SrS(100) [Fm-3m]/BiOF(001) [P4/nmm] interface
functional: ML-r²SCAN+rVV10
remark: this method failed a lab check
interfacial work of separation: 0.61 J/m^2

CoSn2(100) [I4/mcm]/LaMg2(100) [Fd-3m] interface
functional: ML-r²SCAN+rVV10
remark: this method failed a lab check
interfacial work of separation: 2.11 J/m^2

MgS(100) [Fm-3m]/CuAlO2(01-12) [R-3m] interface
functional: ML-r²SCAN+rVV10
remark: this method failed a lab check
interfacial work of separation: 0.70 J/m^2

LiF(100) [Fm-3m]/BaSnO3(100) [Pm-3m] interface, lattice match 2
functional: ML-r²SCAN+rVV10
remark: this method failed a lab check
interfacial work of separation: 0.99 J/m^2

I-42d CuAlTe2(110) on I41/amd Mg2NF(001)
functional: ML-r²SCAN+rVV10
remark: this method failed a lab check
interfacial work of separation: 0.65 J/m^2

Pmc21 AlInN2(100) [wurtzite (11-20)] on R-3m Ba3V2O8(0001)
functional: ML-r²SCAN+rVV10
remark: this method failed a lab check
interfacial work of separation: 1.00 J/m^2

WO3(001) [P4/nmm]/FeNi3(111) [Pm-3m] interface
functional: ML-r²SCAN+rVV10
remark: this method failed a lab check
interfacial work of separation: 1.43 J/m^2

Pm-3m TbZn(111) on P3121 GaPO4(0001)
functional: ML-r²SCAN+rVV10
remark: this method failed a lab check
interfacial work of separation: 3.53 J/m^2

P-43m Cu3TaS4(110) on I41/amd TiO2(112)
functional: ML-r²SCAN+rVV10
remark: this method failed a lab check
interfacial work of separation: 0.61 J/m^2

CaAl4O7(100) [C2/c]/RbS(011) [Immm] interface
functional: ML-r²SCAN+rVV10
remark: this method failed a lab check
interfacial work of separation: 0.58 J/m^2

SnF3(100) [Fm-3m]/BaHBr(001) [P4/nmm] interface
functional: ML-r²SCAN+rVV10
remark: this method failed a lab check
interfacial work of separation: 0.28 J/m^2

RbCaF3(110) [Pm-3m]/Cu2CdSiTe4(001) [I-42m] interface
functional: ML-r²SCAN+rVV10
remark: this method failed a lab check
interfacial work of separation: 0.41 J/m^2

ZrCoBi(110) [F-43m]/TlBiS2(01-12) [R-3m] interface, lattice match 2
functional: ML-r²SCAN+rVV10
remark: this method failed a lab check
interfacial work of separation: 1.60 J/m^2

Ti2AlN(0001) [P63/mmc]/Zr3GeO8(001) [I-42m] interface
functional: ML-r²SCAN+rVV10
remark: this method failed a lab check
interfacial work of separation: 3.85 J/m^2

Fm-3m LiI(111) on Fm-3m PbSe(111)
functional: ML-r²SCAN+rVV10
remark: this method failed a lab check
interfacial work of separation: 0.46 J/m^2

RbHoSe2(0001) [R-3m]/BiVO4(010) [Pbcn] interface
functional: ML-r²SCAN+rVV10
remark: this method failed a lab check
interfacial work of separation: 0.38 J/m^2

W2C(101) [Pbcn]/Ca2Pt3O8(0001) [R-3m] interface
functional: ML-r²SCAN+rVV10
remark: this method failed a lab check
interfacial work of separation: 4.65 J/m^2

P42/mnm MoO2(100) on R-3m CuInO2(01-12)
functional: ML-r²SCAN+rVV10
remark: this method failed a lab check
interfacial work of separation: 1.04 J/m^2

InBi(001) [P4/nmm]/CaMg2As2(10-11) [P-3m1] interface
functional: ML-r²SCAN+rVV10
remark: this method failed a lab check
interfacial work of separation: 0.40 J/m^2

BAs(110) [F-43m]/MoTe2(0001) [P63/mmc] interface, lattice match 2
functional: ML-r²SCAN+rVV10
remark: this method failed a lab check
interfacial work of separation: 0.30 J/m^2

ZnAl2O4(100) [Fd-3m]/K2MgH4(001) [I4/mmm] interface
functional: ML-r²SCAN+rVV10
remark: this method failed a lab check
interfacial work of separation: 1.36 J/m^2

P-6m2 ZrTe(10-11) on P63/mmc CaIn2P2(10-10), fit 2
functional: ML-r²SCAN+rVV10
remark: this method failed a lab check
interfacial work of separation: 1.24 J/m^2

PrCd(100) [Pm-3m]/ScRh3(110) [Pm-3m] interface
functional: ML-r²SCAN+rVV10
remark: this method failed a lab check
interfacial work of separation: 4.08 J/m^2

GaSb(110) [F-43m]/Cs2HgO2(001) [I4/mmm] interface
functional: ML-r²SCAN+rVV10
remark: this method failed a lab check
interfacial work of separation: 0.19 J/m^2